Wherever a method is named below, the value is a machine-learned estimate of what it would give, not a calculation or measurement. Some random noise has been added.

Based on estimated r2SCAN+rVV10, the relaxed work of separation (impurity left on the energetically preferred surface) for an overlayer of Ni(001) on polar orthorhombic hafnia-type ZrO2(100) with O at an areal density of 5.8 nm^-2 at the buried interface (remark: this method failed a lab check: a work of adhesion's change between two substrates) is estimated at about 1.6 J/m².
Here the total binding energy (neutral cluster relative to all its separate neutral parts, positive if bound) for the Ga3CV cluster in germanium is given by estimated HSE06 as about 1.7 eV.
Estimated r2SCAN segregation energy (final minus initial energy as the dopant leaves the semiconductor interior for the best interface site) for an extra Li atom between lattice sites at the Si(111) face beneath a layer of Mo3P (relaxed from COD 4333614) (remark: an idealized interface): -0.8 eV.
For the 1NN complex of a single In atom replacing Mg with a single Mn atom replacing Mg in MgO (Fm-3m), the defect-pair binding energy (all species neutral, positive for attraction) expected from estimated HSE06 is 0.87 eV.
